triclinic tristrontium magnesium disilicate in P1 by ML-r2SCAN → ε<sub>∞</sub> (r2SCAN) 2.96
trigonal MgInIO<sub>6</sub> in P312 by ML-r2SCAN → predicted bandgap energy 2.34 eV